Machine-learning estimates, not calculations

Compound & Method & Remark & Work of separation [J/m²] \\
\hline
Sn(100) (I4$_1$/amd)/CuI(110) (F-43m) interface & ML-estimated r²SCAN+rVV10 & this method failed a lab check: work of separation & 0.47 \\
GaAs(110) (F-43m)/LaSF(001) (P4/nmm) interface & ML-estimated r²SCAN+rVV10 & - & 0.29 \\
Rh$_2$P(100) (Fm-3m)/Ir(111) (Fm-3m) interface & ML-estimated r²SCAN+rVV10 & - & 4.91 \\
Ag$_3$Sn(001) (Pmmn)/Hf$_5$Te$_4$(110) (I4/m) interface & ML-estimated r²SCAN+rVV10 & - & 1.1 \\
HfRu(111) (Pm-3m)/MgPd(110) (Pm-3m) interface & ML-estimated r²SCAN+rVV10 & - & 3.07 \\
FeRh(111) (Pm-3m)/Co$_2$Al$_9$(101) (P2$_1$/c) interface & ML-estimated r²SCAN+rVV10 & - & 3.8 \\
Fm-3m Ca(100) on C2/c SrAl4O7(110) & ML-estimated r²SCAN+rVV10 & this method failed a lab check: work of separation & 1.74 \\
Ir$_3$Si(110) (I4/mcm)/SrMoO$_4$(112) (I4$_1$/a) interface & ML-estimated r²SCAN+rVV10 & this method failed a lab check: work of separation & 1.21 \\
P63/mcm Zr5Ge3(10-10) on Fm-3m NaI(110) & ML-estimated r²SCAN+rVV10 & this method failed a lab check: work of separation & 0.92 \\
Ti(0001) (P6$_3$/mmc)/NiF$_2$(110) (P4$_2$/mnm) interface & ML-estimated r²SCAN+rVV10 & this method failed a lab check: work of separation & 1.71 \\
BaO$_2$(001) (I4/mmm)/SrAgP(0001) (P6$_3$/mmc) interface & ML-estimated r²SCAN+rVV10 & - & 0.81 \\
RuO$_2$(110) (P4$_2$/mnm)/Ni(111) (Fm-3m) interface & ML-estimated r²SCAN+rVV10 & - & 2.3 \\
TiAl(001) (P4/mmm)/AlP(100) (F-43m) interface & ML-estimated r²SCAN+rVV10 & this method failed a lab check: work of separation & 3.89 \\
In(001) (I4/mmm)/SrS(100) (Fm-3m) interface & ML-estimated r²SCAN+rVV10 & this method failed a lab check: work of separation & 0.47 \\
Tm(0001) (P6$_3$/mmc)/PtGe(101) (Pnma) interface & ML-estimated r²SCAN+rVV10 & - & 3.95 \\
Nb$_3$B$_4$(001) (Immm)/Ag$_3$Sn(001) (Pmmn) interface & ML-estimated r²SCAN+rVV10 & - & 3.06 \\
Cmmm Ta5B6(010) on P4/mcc TaTe4(100) & ML-estimated r²SCAN+rVV10 & - & 2.32 \\
P63/mmc Tc(0001) on Fm-3m Ca(100) & ML-estimated r²SCAN+rVV10 & - & 2.27 \\
Ba$_3$GeO(010) (Pnma)/WO$_3$(001) (P4/nmm) interface & ML-estimated r²SCAN+rVV10 & - & 1.64 \\
R-3m Y2C(10-14) on Pm-3n V3Si(100) & ML-estimated r²SCAN+rVV10 & - & 2.6 \\
ScPd$_3$(110) (Pm-3m)/ThRh$_3$(100) (Pm-3m) interface & ML-estimated r²SCAN+rVV10 & - & 4.18 \\
Bi$_2$Ru$_2$O$_7$(111) (Fd-3m)/Cd$_2$GeAs$_4$(100) (Pnma) interface & ML-estimated r²SCAN+rVV10 & this method failed a lab check: work of separation & 1.21 \\
Al(100) (Fm-3m)/PdGe(011) (Pnma) interface & ML-estimated r²SCAN+rVV10 & - & 1.99 \\
Pnma TiB(001) on Pm-3n V3Si(110) & ML-estimated r²SCAN+rVV10 & - & 5.73 \\